compound & symmetry & system & functional & remark & result \\
\hline
Sr5Sb3F & I4/mcm, No. 140 & - & ML-r2SCAN+rVV10 & - & CBM effective mass 0.46 m0 \\
In & Im-3m & dilute Mg solute & ML-DFT-r2SCAN & - & solution enthalpy referenced to the pure solute element -0.08 eV \\
strontium hypophosphite & C2/c, No. 15 & - & ML-r2SCAN and r2SCAN+rVV10 & - & electronic contribution to the dielectric constant 2.57 \\
Sr2ZnGe3 (strontium zinc germanide) & Fmmm, No. 69 & (110) face & ML-DFT-r2SCAN & - & E_surf 0.67 J m⁻² \\
Hf2Co4Ga3 intermetallic & C2/m, No. 12 & - & ML-DFT-r2SCAN & - & incompressibility 148 GPa \\
PbTiO3/KNbO3 heterostructure, (001) orientation, at the in-plane lattice constant of Ba0.5Pb0.5GeO3 & - & - & an ML model of a dielectric-dependent hybrid with spin–orbit coupling & this method failed a lab check & valence band step from KNbO3 to PbTiO3 1.18 eV \\
Nb & P63/mmc & dilute S solute & ML-DFT-r2SCAN & - & solution enthalpy referenced to the pure solute element -0.93 eV \\
Zr2W3Os intermetallic & R-3m, No. 166 & (0001) face & ML-DFT-r2SCAN & - & E_surf 3.09 J m⁻² \\
4H-SiC(0001) covered by YZn12 & - & - & ML-r2SCAN with HSE06 band edges & this method failed a lab check & electron barrier height 1.44 eV \\
Al0.5Ga0.5As0.125Sb0.875/Al0.9375In0.0625As heterostructure, (001) orientation, at the in-plane lattice constant of AlSb & - & - & ML-HSE06 with spin–orbit coupling & this method failed a lab check & conduction band step from Al0.5Ga0.5As0.125Sb0.875 to In0.0625Al0.9375As -0.43 eV \\
1L InSe contacted by NbN(100) & - & - & ML-r2SCAN+rVV10 & - & ideal work of separation (unrelaxed) 1.52 J m⁻² \\
La9Al11Zn3Ga intermetallic & Immm, No. 71 & - & ML-DFT-r2SCAN & - & incompressibility 60 GPa \\
V3Hf intermetallic & Pmmm, No. 47 & - & ML-DFT-r2SCAN & - & incompressibility 115 GPa \\
a-Al2O3 with a PbOs overlayer & - & - & ML-DFT-r2SCAN & a learned potential made the glass & work of separation W_sep without relaxation 0.24 J m⁻² \\
ZnB2S4(10-2) slab & P21/c, No. 14 & - & ML-DFT-r2SCAN & - & ionisation energy 6.21 eV \\
SiC(110) [F-43m] covered by SrGeO3(10-1) & - & - & ML-r2SCAN+rVV10 with HSE06 band edges & - & valence band step from SiC to SrGeO3 -2.80 eV \\
Rh2Al & Pnma & - & ML-DFT-r2SCAN & - & plasma frequency ωp 3.27 eV \\
Cs2NaF3 & Pnma & (100) surface, from the bulk band edges & ML-DFT-HSE06 & - & ionisation energy 6.87 eV \\
diamond(110) covered by NiAs2 & - & - & ML-r2SCAN with HSE06 band edges & this method failed a lab check & electron barrier height 4.08 eV \\
La2PdSn3 intermetallic & Pmm2, No. 25 & - & ML-DFT-r2SCAN & - & estimated electronic band gap 0.00 eV \\
KSrAs (potassium strontium arsenide) & P63/mmc, No. 194 & - & ML-r2SCAN+rVV10 & - & E_form -0.95 eV per atom \\
GaP(100) covered by BaSi & - & - & ML-r2SCAN with HSE06 band edges & this method failed a lab check & electron barrier height 1.07 eV \\
amorphous SiTaMgOx (Si:Ta:Mg = 52:39:9) & - & - & ML-DFT-r2SCAN & a learned potential made the glass & formation energy -2.93 eV per atom \\
CdTe/In0.6875Al0.3125As0.1875Sb0.8125 heterostructure, (001) orientation, at the in-plane lattice constant of CdSe & - & - & ML-HSE06 with spin–orbit coupling & this method failed a lab check & conduction band step from CdTe to In0.6875Al0.3125As0.1875Sb0.8125 -0.10 eV \\